Machine-learning estimates, not calculations

SrTiO3, diffusing Cl interstitials in the +3 charge state, tetragonal
functional: ML-r2SCAN
migration energy: 1.45 eV

SiC [P63mc], As migration by the vacancy mechanism, 4H, on Si's site, paired with a vacancy of Si, charge -1
functional: ML-HSE06
rate-limiting migration barrier: 4.29 eV

ZrO2, Ga_Zr bound to a nearest-neighbour Zr vacancy, q = -5, tetragonal
functional: ML-r2SCAN
migration barrier: 2.43 eV

Cu2O [Pn-3m], migration of interstitial Ga, cuprite, charge +3
functional: ML-predicted r2SCAN
rate-limiting migration barrier: 0.55 eV

HfO2 [P21/c], -2 state of Te in interstitial configuration, monoclinic
functional: ML-predicted r2SCAN
migration energy: 1.92 eV